Q: What does ML-r2SCAN+U+rVV10 give for Sr7Y3Nb2Ni5O24 in P31m?
A: The shear modulus is 77 GPa.

Q: What does ML-r2SCAN+rVV10 give for Si2TeS in Pm?
A: The shear modulus is 23 GPa.

Q: What does ML-r2SCAN+rVV10 give for Al₂O₁₂Ra₆Te in C2/m?
A: The shear modulus is 41 GPa.

Q: What does ML-r²SCAN give for GaSnTe₂ in P2₁/c?
A: The shear modulus is 9 GPa.

Task: estimate the ML-r²SCAN result for AuPd₄Ti in Cmme.
Answer: shear modulus 64 GPa

Q: What does ML-r2SCAN+rVV10 give for CsRbAs2O6 in I-42m?
A: The shear modulus is 11 GPa.

Task: estimate the ML-r²SCAN result for F₆RbZn₂ in C2.
Answer: shear modulus 19 GPa

Q: What does ML-r²SCAN give for Mg2MnRu3 in R-3m?
A: The shear modulus is 59 GPa.